Rough figures, taken from calculations and perturbed at random

Task: estimate the approximate HSE06 result for a nearest-neighbor pair of Si on the La site and N at an O site in hexagonal La2O3.
Answer: ε(0/-2) measured down from the conduction band edge 0.76 eV

Task: estimate the approximate HSE06 result for Ge on Si's site next to P on Si's site in β-Si3N4 (P63/m).
Answer: transition level above valence band (+1/-1) 3.97 eV

Task: estimate the approximate r2SCAN result for Sn_Mo–V_Mo pair in Mo (Im-3m) (bcc).
Answer: energy barrier for diffusion (excluding formation) (in all three dimensions) 2.2 eV

Q: What does approximate HSE06 give for F on N's site next to a vacancy of Ga in wurtzite GaN?
A: The binding energy (positive if they attract) (F_N(+2) + v_Ga(-3) → F_N–v_Ga(-1)) is 4.51 eV.

Task: estimate the approximate HSE06 result for the 1NN complex of Si at a site normally held by Hf with Y substituting for Hf in HfO2 (Pca21) (remark: the host may rearrange around Si_Hf–Y_Hf(+2); the host may rearrange around Y_Hf(+1)).
Answer: binding energy evaluated at the host's own trapped hole's level 0.47 eV

Q: What does approximate HSE06 give for N at an O site in cubic Sc2O3?
A: The E(+4/+2) − E_VBM is 2.02 eV.

Task: estimate the approximate HSE06 result for a nearest-neighbor pair of Zn at a Cu site and substitutional Cl on the O sublattice in cuprite Cu2O (remark: Cl_O–Zn_Cu(+2) is lower with its parts further apart).
Answer: +2/+1 ionization level above the VBM 0.29 eV

Q: What does approximate r2SCAN give for F_int in Rh (fcc)?
A: The migration barrier (in all three dimensions) is 0.87 eV.

Task: estimate the approximate HSE06 result for a complex of one W atom in place of a host Hf atom and a single F atom replacing O at nearest-neighbour separation in HfZrO4 (Pc) (an ordered alloy).
Answer: E(+2/+1) − E_VBM 3.16 eV

Q: What does approximate HSE06 give for Mg substituting for Al with the N_O substitutional defect as its nearest neighbour in α-Al2O3 (R-3c)?
A: The energy of the +2/+1 transition above the valence band top is 1.62 eV.

Task: estimate the approximate HSE06 result for Ni interstitial with charge 0 in WS2 (bulk 2H).
Answer: kinetic barrier to long-range diffusion (within the (0 0 1) plane) 1.18 eV

Q: What does approximate HSE06 give for P on Si's site next to a vacancy of Ge in zinc-blende SiGe (an ordered alloy) (remark: P_Si–v_Ge(+1) can rearrange into a lower defect; P_Si–v_Ge(0) can rearrange into a lower defect; at or just beyond a band edge in HSE06)?
A: The location of ε(+1/0) above the valence band edge is 0.16 eV.

Task: estimate the approximate HSE06 result for the N_O-Ti_Mg complex in rock-salt MgO.
Answer: energy released by the reaction N_O(0) + Ti_Mg(+2) → N_O–Ti_Mg(+2) 0.03 eV

Q: What does approximate HSE06 give for O at a site normally held by N directly beside C substituting for N in orthorhombic Si2N2O (remark: C_N–O_N(0) has rearranged away from the named sites)?
A: The binding energy of the neutral pair is 2.98 eV.

Q: What does approximate r2SCAN give for mobile interstitial Pd in the 0 charge state in silicon?
A: The rate-limiting migration barrier (in all three dimensions) is 0.49 eV.

Task: estimate the approximate HSE06 result for the Mg_Ga-H_i pair in zinc-blende GaAs.
Answer: binding energy for E_F pinned at mid-gap 0.66 eV

Q: What does approximate HSE06 give for an oxygen interstitial beside titanium replacing a zirconium atom in m-ZrO2?
A: The binding energy for all-neutral constituents is 0.24 eV.

Task: estimate the approximate HSE06 result for interstitial Ti atoms [+2] in LaAlO3 (rhombohedral) (remark: At the highest saddle the closed shell isn't the lowest electronic state; If the spin changes on the way, to 2 unpaired electrons, the barrier in r2SCAN could be as low as 0.64 eV; If the spin changes on the way, to 2 unpaired electrons, the barrier in HSE06 could be as low as 0.59 eV).
Answer: migration barrier (along [1 2 -1]) 1.33 eV

Task: estimate the approximate HSE06 result for the B_C-N_C pair in 3C-SiC (F-43m).
Answer: stabilization energy of the pair in B_C(0) + N_C(+1) → B_C–N_C(+1) -0.05 eV

Q: What does approximate HSE06 give for In occupying one Sn site with one In atom in place of a host Sn atom as its nearest neighbour in rutile SnO2?
A: The equilibrium binding energy at the conduction band's bottom is -0.14 eV.

Q: What does approximate HSE06 give for Be substituting for B in the first coordination shell of a vacancy on the N sublattice in h-BN (P63/mmc)?
A: The binding energy associated with Be_B(-1) + v_N(+1) → Be_B–v_N(0) is 2.98 eV.

Q: What does approximate r2SCAN give for diffusing Cu interstitials in charge state +1 in LiTaO3 (rhombohedral)?
A: The migration barrier (within the (0 0 1) plane) is 0.95 eV.

Q: What does approximate HSE06 give for Hf occupying one Si site and one Al atom in place of a host Si atom side by side in α-quartz SiO2 (P3221) (remark: the host may rearrange around Al_Si–Hf_Si(+1))?
A: The binding energy of the +1 complex is 0.19 eV.

Task: estimate the approximate r2SCAN result for interstitial Al in charge state +1 in CdTe (F-43m) (zinc-blende).
Answer: migration energy (in all three dimensions) 0.43 eV